Approximate values from a learned model for real and hypothetical materials

TiSn3O8 (space group Immm), F atom occupying an O lattice site (FO) | ML-r2SCAN with HSE06 band edges (remark: further charges may be stable) | (0/+) defect level above the top of the valence band: 3.08 eV
Sr2TiO4 (strontium orthotitanate) (space group I4/mmm), Nb atom occupying a Ti lattice site (NbTi) | ML-r2SCAN with HSE06 band edges (remark: further charges may be stable) | (0/+) defect level above the top of the valence band: 3.48 eV
Na4CdAgBi3S8 (space group P-1), Er atom occupying a Cd lattice site (ErCd) | ML-r2SCAN+rVV10 with HSE06 band edges (remark: further charges may be stable; 4f levels left out) | (0/+) defect level above the top of the valence band: 1.65 eV
Mg2InPN4 (space group Pmn21), Sn atom occupying an In lattice site (SnIn) | ML-DD-RSH-CAM (remark: further charges may be stable) | (0/+) defect level above the top of the valence band: 3.55 eV
SPoO4 (space group Cc), missing O atom (VO) | ML-HSE06 (remark: further charges may be stable) | (0/+) defect level above the top of the valence band: 1.82 eV
AgInTe2 (space group I-42d), Ge on In's site | ML-DD-RSH-CAM (remark: further charges may be stable) | (0/+) defect level above the top of the valence band: 0.92 eV
PbSnF4 (lead tetrafluorostannate) (space group P4/nmm), native Sn interstitial (Sn_i) | ML-HSE06 (remark: further charges may be stable) | (0/+) defect level above the top of the valence band: 2.73 eV
Ba3GaF9 (space group Pm), missing F atom (VF) | ML-HSE06 (remark: further charges may be stable) | (0/+) defect level above the top of the valence band: 6.32 eV
YBS3O12 (space group C2/c), Zr atom occupying an Y lattice site (ZrY) | ML-HSE06 (remark: further charges may be stable) | (0/+) defect level above the top of the valence band: 4.52 eV
Ag2CdGeTe2Se2 (space group C2), Li atom occupying a Cd lattice site (LiCd) | ML-DD-RSH-CAM (remark: further charges may be stable) | (0/+) defect level above the top of the valence band: 0.01 eV
SnSi2As3 (space group C2/m), Si vacancy | ML-HSE06 (remark: further charges may be stable) | (0/+) defect level above the top of the valence band: 0.01 eV
GeNTe (space group C2/m), interstitial N | ML-HSE06 (remark: further charges may be stable) | (0/+) defect level above the top of the valence band: 0.21 eV
Y4C7 (space group P21/c), N atom occupying a C lattice site (NC) | ML-DD-RSH-CAM (remark: further charges may be stable) | (0/+) defect level above the top of the valence band: 0.80 eV
Ba2OIF (space group Cmme), S atom occupying a F lattice site (SF) | ML-HSE06 (remark: further charges may be stable) | (0/+) defect level above the top of the valence band: 1.20 eV
La8Mg3ZnIr4O24 (space group Fmm2), O vacancy | ML-DD-RSH-CAM (remark: further charges may be stable) | (0/+) defect level above the top of the valence band: 1.44 eV
SrLaGa3S7 (space group Cmm2), missing S atom (VS) | ML-DD-RSH-CAM (remark: further charges may be stable) | (0/+) defect level above the top of the valence band: 2.04 eV